Estimates for ideal, clean interfaces

At the ML-r²SCAN+rVV10 level, α-Ga(100) on rhombohedral TlBiTe2(0001) (remark: this method failed a lab check: work of separation) shows a work of separation of 0.5 J/m². At the ML-r²SCAN+rVV10 level, hexagonal NbN(10-12) on cubic TiIr3(110) shows a work of separation of 5.4 J/m². According to ML-r²SCAN+rVV10, marcasite-type CuSe2(001) on monoclinic Ni5Ge3(100) has a work of separation of 2.2 J/m². According to ML-r²SCAN+rVV10, R-3m RbSmS2(10-14) on Immm Sr2PdO3(001) has a work of separation of 0.8 J/m². At the ML-r²SCAN+rVV10 level, C49 ZrSi2(010) on orthorhombic BiVO4(010) (remark: this method failed a lab check: work of separation) shows a work of separation of 2.3 J/m². According to ML-r²SCAN+rVV10, tetragonal Sr4As2O(001) on scheelite-type HfGeO4(001) has a work of separation of 0.9 J/m². According to ML-r²SCAN+rVV10, bcc Ta(100) on orthorhombic TiSi(001) has a work of separation of 4 J/m². At the ML-r²SCAN+rVV10 level, α-V2C(010) on tetragonal TaO2(100) shows a work of separation of 3.5 J/m². At the ML-r²SCAN+rVV10 level, cubic CoGa(110) on cubic NaBr(110) (remark: this method failed a lab check: work of separation) shows a work of separation of 0.6 J/m². According to ML-r²SCAN+rVV10, fcc Ni(110) on trirutile ZnSb2O6(101) (remark: this method failed a lab check: work of separation) has a work of separation of 2.1 J/m². According to ML-r²SCAN+rVV10, hexagonal HfB2(10-11) on TiSi2(021) [Cmcm] has a work of separation of 3 J/m². According to ML-r²SCAN+rVV10, the interface between Sc(0001) and orthorhombic perovskite-structured LaGaO3(010) (remark: this method failed a lab check: a work of adhesion's change between two substrates) has a work of separation of 4.8 J/m². At the ML-r²SCAN+rVV10 level, Rh(001) on Ca-ended CaTiO3(010) (orthorhombic perovskite structure) (remark: this method failed a lab check: a work of adhesion's change between two substrates) shows a work of separation of 1.3 J/m². According to ML-r²SCAN+rVV10, L12 HfIr3(100) on tetragonal TiAlN2(001) [rock salt (100)] has a work of separation of 4 J/m². At the ML-r²SCAN+rVV10 level, A-type Nd2O3(01-11) on monoclinic ScTaO4(010) shows a work of separation of 1.4 J/m². At the ML-r²SCAN+rVV10 level, cubic PbSe(100) on kesterite Cu2ZnGeTe4(001) shows a work of separation of 0.7 J/m². At the ML-r²SCAN+rVV10 level, Pmmn TaNi3(010) on P4/mmm CuAu(001) shows a work of separation of 4.3 J/m². At the ML-r²SCAN+rVV10 level, Fm-3m YH2(111) on Fm-3m Cu(110) shows a work of separation of 1.9 J/m². According to ML-r²SCAN+rVV10, cubic FeNi3(111) on bcc Ta(110) has a work of separation of 5.1 J/m². At the ML-r²SCAN+rVV10 level, trigonal Se(10-10) on monoclinic BiVO4(11-1) shows a work of separation of 0.3 J/m². At the ML-r²SCAN+rVV10 level, the interface between Li(110) and BN(110) (zinc blende type) (remark: this method failed its lab check) shows a work of separation of 1.5 J/m². At the ML-r²SCAN+rVV10 level, B2 HoRh(110) on SnSe(100) [Pnma] (remark: this method failed a lab check: work of separation) shows a work of separation of 1.6 J/m². At the ML-r²SCAN+rVV10 level, Fm-3m NiSi2(111) on P42/mnm IrO2(110) shows a work of separation of 3.3 J/m². According to ML-r²SCAN+rVV10, P4/nmm BiOI(001) on P-4m2 InGaP2(100) [zincblende (110)] has a work of separation of 0.3 J/m².